Output of a DFT surrogate for possibly hypothetical materials (not calculations):

crystal	functional	remark	energy per unit area required to separate the layers [J m-2]
Pd₂RbSe₃ in bilayer form	ML-r2SCAN+rVV10	this method failed a lab check	0.37